A fitted model's guesses for known or invented materials.

ML-r2SCAN run on monoclinic Zr₂Sb (space group C2/m) finished: bulk elastic modulus = 104 GPa
ML-r2SCAN run on orthorhombic V₂WNd₃B₁₂ (space group Cmmm), (150) face finished: E_vac − EF = 3.68 eV
ML-r2SCAN+rVV10 run on SbSe (2L) (remark: this method failed a lab check) finished: work of adhesion (Wad) = 0.355 J m⁻²
ML-r2SCAN run on YNiPd (space group Imma), (010) surface finished: γ_surf = 1.55 J m⁻²
ML-r2SCAN+rVV10 run on KNaSnZrO4 (space group I-4) finished: estimated Eg = 2.80 eV
ML-r2SCAN with HSE06 band edges run on orthorhombic CaZrO₃ (calcium zirconate) (space group Pnma), Nb_Zr, Δμ at the growth limit of lowest defect ΔHf (remark: further charges may be stable) finished: defect formation enthalpy with the Fermi energy at midgap = -0.61 eV
ML-r2SCAN run on tetragonal AgScS₂ (space group P-42₁m) finished: ΔEf = -1.40 eV/atom
ML-r2SCAN run on amorphous Co43Al22Ta21Ni14 (remark: a learned potential made the glass) finished: density ρ = 10.01 g/cc
ML-r2SCAN run on glassy Si₀.₄₂Sb₀.₁₇Te₀.₂₉Se₀.₁₂ (remark: a learned potential made the glass) finished: zero-frequency dielectric constant = 15.1
ML-r2SCAN+rVV10 run on Ba6As3O2 (space group I4/mmm) finished: bulk elastic modulus = 40.4 GPa
ML-r2SCAN run on Rb2KZrOF5 (space group I4mm) finished: hole mass = 4.7 m₀
ML-r2SCAN+rVV10 with HSE06 band edges run on GaP(110) [F-43m] on a CaO₂(001) [I4/mmm] substrate finished: barrier height for holes going from GaP to CaO₂ = 1.23 eV